crystal  functional  result
pyroxene-type BiGaO3(001) covered by tetragonal SnO2(110)  ML-r2SCAN+rVV10 with HSE06 band edges  E_v(SnO2) - E_v(BiGaO3) -1.37 eV
orthorhombic Na2PtO2(001) covered by tetragonal YPO4(110)  ML-r2SCAN+rVV10 with HSE06 band edges  E_v(YPO4) - E_v(Na2PtO2) -4.05 eV